{"formula": "amorphous Al23Ge3Te32Se42", "xc": "ML-HSE06 hybrid DFT", "remark": "a learned potential made the glass", "estimated band gap excluding tail states [eV]": 1.73}
{"formula": "Ba2Fe3AlO8", "sg": "Imma", "xc": "ML-r2SCAN meta-GGA", "bulk modulus B [GPa]": 132}
{"formula": "RhNb3Pd8", "sg": "C2/c", "xc": "ML-r2SCAN+rVV10", "plasma frequency [eV]": 3.16}
{"formula": "Ba5B3O9Cl", "sg": "No. 20", "xc": "ML-PBE0", "estimated band gap E_g [eV]": 6.14}
{"formula": "Tc2EuGe2N", "sg": "No. 123", "xc": "ML-r2SCAN meta-GGA", "modulus of rigidity [GPa]": 78}
{"formula": "Rh6VTa", "sg": "No. 139", "xc": "ML-PBEsol with spin–orbit coupling", "electrical resistivity at 300 K [μΩ cm]": 15.4}
{"formula": "melilite-type MgBa2Ge2O7", "case": "Sb_Ge center, growth conditions giving the lowest defect formation energy", "xc": "ML-r2SCAN with HSE06 band edges", "remark": "further charges may be stable", "ΔH_f (E_F = E_VBM + E_g/2) [eV]": 0.85}
{"formula": "In3ZrTi4", "sg": "No. 123", "xc": "ML-r2SCAN meta-GGA", "plasma frequency [eV]": 2.39}
{"formula": "P2O5", "sg": "No. 92", "case": "(101) surface plane, from the bulk band edges", "xc": "ML-r2SCAN meta-GGA", "ionisation energy [eV]": 9.72}
{"formula": "monolayer PtS2 on Ti(11-20)", "xc": "ML-r2SCAN+rVV10", "unrelaxed separation energy per unit area [J/m^2]": 6.97}
{"formula": "WMo3Fe10Ga", "sg": "No. 194", "xc": "ML-GGA-PBEsol", "electrical resistivity at 300 K [μΩ cm]": 96}
{"formula": "Ti4Ba2O9F2", "sg": "No. 12", "case": "Al_Ti center", "xc": "ML-HSE06 hybrid DFT", "remark": "further charges may be stable", "(0/-1) thermodynamic transition level above the valence band edge [eV]": 1.02}
{"formula": "langasite-type Zn3La3Ge2SbO14", "case": "(10-10) surface plane, from the bulk band edges", "xc": "ML-r2SCAN meta-GGA", "ionisation energy [eV]": 6.73}
{"formula": "NaNbO3/KTaO3, coherently strained to (001)-oriented Ba0.5Sr0.5TiO3", "xc": "an ML model of a dielectric-dependent hybrid with spin–orbit coupling", "remark": "this method failed a lab check", "valence band lineup (NaNbO3 measured from KTaO3) [eV]": 0.18}
{"formula": "film of cubic PdAs2(100) on cubic BaTe(100)", "xc": "ML-r2SCAN+rVV10 with HSE06 band edges", "remark": "this method failed a lab check", "Schottky barrier Φ_n [eV]": 1.17}
{"formula": "HfZnLa3Se7", "sg": "No. 173", "xc": "ML-r2SCAN meta-GGA", "modulus of rigidity [GPa]": 24.4}
{"formula": "Si28.7Hf2.7Ti2O66.7 glass", "xc": "ML-r2SCAN meta-GGA", "remark": "a learned potential made the glass", "static dielectric constant": 4.64}
{"formula": "Au2Cu3Zn3Hf4", "sg": "No. 156", "xc": "ML-r2SCAN meta-GGA", "electrical resistivity at 300 K [μΩ cm]": 83}
{"formula": "Si1−xGex (x = 0.75)/Ge1−xSnx (x = 0.03125), coherently strained to (001)-oriented Si0.5Ge0.5", "xc": "ML-HSE06 with spin–orbit coupling", "remark": "this method failed a lab check", "conduction band lineup (Ge0.96875Sn0.03125 measured from Si0.25Ge0.75) [eV]": 0.04}
{"formula": "SiZn2GaS4", "sg": "No. 121", "case": "Fe_Zn center", "xc": "ML-HSE06 hybrid DFT", "remark": "further charges may be stable", "(+1/0) thermodynamic transition level above the valence band edge [eV]": 0.22}
{"formula": "SrHfO3/Sr0.5Pb0.5Hf0.75Sn0.25O3, coherently strained to (001)-oriented KTaO3", "xc": "an ML model of a dielectric-dependent hybrid with spin–orbit coupling", "remark": "this method failed a lab check", "conduction band lineup (Sr0.5Pb0.5Hf0.75Sn0.25O3 measured from SrHfO3) [eV]": -1.19}
{"formula": "N6H5CuOLa", "sg": "No. 19", "xc": "ML-r2SCAN+rVV10", "estimated band gap E_g [eV]": 1.36}
{"formula": "P42/mnm TaO2(100) on P63/mmc SrAgP(10-10)", "xc": "ML-r2SCAN+rVV10", "remark": "this method failed a lab check", "work per unit area to separate the interface into two free surfaces [J/m^2]": 0.81}
{"formula": "ScSiSnPd2", "sg": "P21", "xc": "ML-r2SCAN meta-GGA", "ΔH_f [eV atom⁻¹]": -0.71}
{"formula": "Al16Ni9La2", "sg": "No. 8", "xc": "ML-r2SCAN meta-GGA", "ΔH_f [eV atom⁻¹]": -0.59}
{"formula": "AlAg2BO4", "sg": "No. 111", "xc": "ML-HSE06 hybrid DFT", "ε_∞": 3.84}
{"formula": "film of tetragonal Nb5Se4(100) on SnSe(100) [Pnma], fit 2", "xc": "ML-r2SCAN+rVV10 with HSE06 band edges", "remark": "this method failed a lab check", "Schottky barrier Φ_n [eV]": 0.32}
{"formula": "Mn2Bi2O5S2", "sg": "No. 139", "xc": "ML-r2SCAN meta-GGA", "estimated band gap E_g [eV]": 0.00}
{"formula": "AlPtTh", "sg": "No. 189", "case": "interstitial platinum (Pt_i) diffusion, path: the easiest", "xc": "ML-r2SCAN on a learned potential's paths", "activation barrier for hopping [eV]": 1.11}
{"formula": "strontium in molybdenum at 850 K", "xc": "ML-r2SCAN meta-GGA", "free energy of grain boundary segregation [eV]": -2.21}
{"formula": "VFe2Si2Bi2O11", "sg": "No. 146", "xc": "ML-HSE06 hybrid DFT", "ε_∞": 4.71}
{"formula": "rhombohedral Ba2PCl(0001) on a cubic K2Se(110) substrate, fit 2", "xc": "ML-r2SCAN+rVV10", "remark": "this method failed a lab check", "work per unit area to separate the interface into two free surfaces [J/m^2]": 0.47}